formula; theory; remark; electron injection barrier [eV]
Ti(10-11) (P63/mmc)/CuFeO2(01-12) (R-3m) interface; ML-r2SCAN+rVV10 with HSE06 band edges; this method failed a lab check; 0.78
Ir(111) (Fm-3m)/BaSrTi2O6(100) (I4mm) [perovskite (110)] interface; ML-r2SCAN+rVV10 with HSE06 band edges; this method failed a lab check; 0.31
Ru2Si(001) (Pnma)/MgO2H2(0001) (P-3m1) interface; ML-r2SCAN+rVV10 with HSE06 band edges; this method failed a lab check; 4.02
P6/mmm YSi2(10-11) on Pnma YAlO3(110); ML-r2SCAN+rVV10 with HSE06 band edges; this method failed a lab check; 2.80
I4/mcm Hf2Si(211) on F-43m CuBr(110); ML-r2SCAN+rVV10 with HSE06 band edges; this method failed a lab check; 0.84
FeNi3(110) (Pm-3m)/AlP(100) (F-43m) interface; ML-r2SCAN+rVV10 with HSE06 band edges; this method failed a lab check; 1.03
PtCoO2(0001) (R-3m)/Ba2Bi2O5(10-1) (P21/c) interface; ML-r2SCAN+rVV10 with HSE06 band edges; this method failed a lab check; 0.91
I4/mmm VNi3(001) on P213 FeSi(110), fit 3; ML-r2SCAN+rVV10 with HSE06 band edges; this method failed a lab check; 0.82
P63/mmc La(0001) on I-43m Ca4Al6O13(100); ML-r2SCAN+rVV10 with HSE06 band edges; this method failed a lab check; 0.61
Pm-3n Mo3Si(100) on R-3 MgPdF6(01-12); ML-r2SCAN+rVV10 with HSE06 band edges; this method failed a lab check; 0.83
P6/mmm AlB2(0001) on Fm-3m MgO(100), fit 2; ML-r2SCAN+rVV10 with HSE06 band edges; this method failed a lab check; 4.67
MgCu2(100) (Fd-3m)/Sr3SiO(010) (Pnma) interface; ML-r2SCAN+rVV10 with HSE06 band edges; this method failed a lab check; 0.75
P-6m2 NbN(10-10) on C2/c ZnSiO3(010); ML-r2SCAN+rVV10 with HSE06 band edges; this method failed a lab check; 2.13
LaMg2(111) (Fd-3m)/SnF4(001) (I4/mmm) interface; ML-r2SCAN+rVV10 with HSE06 band edges; this method failed a lab check; -0.14
SrNbO3(010) (Pnma)/Na2S(110) (Fm-3m) interface; ML-r2SCAN+rVV10 with HSE06 band edges; this method failed a lab check; 0.40
TiRe(100) (Pm-3m)/NaBiO3(0001) (R-3) interface; ML-r2SCAN+rVV10 with HSE06 band edges; this method failed a lab check; -0.74
ScSe(100) (Fm-3m)/BaSrTi2O6(110) (I4mm) [perovskite (100)] interface; ML-r2SCAN+rVV10 with HSE06 band edges; this method failed a lab check; 0.04
I41/amd Sn(110) on P-1 Fe3Al2Si3(001); ML-r2SCAN+rVV10 with HSE06 band edges; this method failed a lab check; 0.80
Pnma Ni2Si(101) on Pnma SnS(100); ML-r2SCAN+rVV10 with HSE06 band edges; this method failed a lab check; 0.49
MgCu2(111) (Fd-3m)/InN(0001)A (P63mc) interface; ML-r2SCAN+rVV10 with HSE06 band edges; this method failed a lab check; -0.53
Pt(100) (Fm-3m)/NaO(10-10) (P-62m) interface; ML-r2SCAN+rVV10 with HSE06 band edges; this method failed a lab check; 2.11
TaAs(101) (I41md)/Mg3Nb6O11(11-20) (P-3m1) interface; ML-r2SCAN+rVV10 with HSE06 band edges; this method failed a lab check; 0.55
RhSi(110) (P213)/Ba3P4(010) (Fdd2) interface; ML-r2SCAN+rVV10 with HSE06 band edges; this method failed a lab check; 0.49
HoS(100) (Fm-3m)/NaCl(100) (Fm-3m) interface; ML-r2SCAN+rVV10 with HSE06 band edges; "this method failed a lab check; 4f levels left out"; 0.66
HoRh(110) (Pm-3m)/Cu2O(110) (Pn-3m) interface; ML-r2SCAN+rVV10 with HSE06 band edges; "this method failed a lab check; 4f levels left out"; 0.55
P4/mbm Nb3Si2(100) on I-42m Cu2CdSnS4(001); ML-r2SCAN+rVV10 with HSE06 band edges; this method failed a lab check; 0.44
Ni(100) (Fm-3m)/BaO2(110) (I4/mmm) interface; ML-r2SCAN+rVV10 with HSE06 band edges; this method failed a lab check; 1.40
ZrSi2(010) (Cmcm)/PbSe(100) (Fm-3m) interface; ML-r2SCAN+rVV10 with HSE06 band edges; this method failed a lab check; -0.28
Ru(10-11) (P63/mmc)/TlErS2(0001) (R-3m) interface; ML-r2SCAN+rVV10 with HSE06 band edges; "this method failed a lab check; 4f levels left out"; 1.03
YP(100) (Fm-3m)/BaMg2P2(0001) (P-3m1) interface; ML-r2SCAN+rVV10 with HSE06 band edges; this method failed a lab check; 0.88
Ni2Si(100) (Pnma)/Li2S(111) (Fm-3m) interface; ML-r2SCAN+rVV10 with HSE06 band edges; this method failed a lab check; 1.71
I4/mcm CuAl2(101) on Pnnm RuSb2(010); ML-r2SCAN+rVV10 with HSE06 band edges; this method failed a lab check; -0.13